Estimated by a model fitted to DFT

| formula | theory | remark | work of separation [J/m²] |
|---|---|---|---|
| Pnma BaCl2(100) on Fm-3m Tl2PtCl6(110) | surrogate r2SCAN+rVV10 | - | 0.31 |
| Pd3Sn(111) grown on ThRh3(100) | surrogate r2SCAN+rVV10 | - | 3.35 |
| Pnma Cr3C(010) on I4/mmm Ca4As2O(101) | surrogate r2SCAN+rVV10 | this method failed a lab check: work of separation | 2.32 |
| Li(110)/orthorhombic perovskite-structured NaTaO3(010) interface | surrogate r2SCAN+rVV10 | this method failed a lab check: a work of adhesion's change between two substrates | 1 |